Fd-3m YNi2(100) on R-3m As(0001) by ML-r2SCAN+rVV10 => contact potential difference V_CPD -0.86 eV
Ni3S2(21-31)/Ni3S2(10-11) by ML-r2SCAN+rVV10 => contact potential difference V_CPD 0.10 eV
In(101)/Cd(10-10) by ML-r2SCAN+rVV10 => contact potential difference V_CPD -0.08 eV
P63mc Ru7B3(0001) on C2/m RhGe(100) by ML-r2SCAN+rVV10 => contact potential difference V_CPD -0.05 eV
Sn(110)/Ta5Si3(101) by ML-r2SCAN+rVV10 => contact potential difference V_CPD 0.50 eV
YSb(100)/MoP(0001), lattice match 4 by ML-r2SCAN+rVV10 => contact potential difference V_CPD -0.18 eV
TiW(110) [bcc (110)]/cubic TaN(100) by ML-r2SCAN+rVV10 => contact potential difference V_CPD 1.61 eV
MgB2(10-11)/CoPt(001) by ML-r2SCAN+rVV10 => contact potential difference V_CPD -1.34 eV
Mo(110)/W5Si3(110) by ML-r2SCAN+rVV10 => contact potential difference V_CPD 0.04 eV
Im-3m Na(110) on I4/mcm Zr2Si(211) by ML-r2SCAN+rVV10 => contact potential difference V_CPD -1.22 eV
Hf5Si3(10-10)/Mg(10-11), lattice match 4 by ML-r2SCAN+rVV10 => contact potential difference V_CPD 0.06 eV
Pm-3m ThRh3(111) on Pnma TiSi(001) by ML-r2SCAN+rVV10 => contact potential difference V_CPD -0.02 eV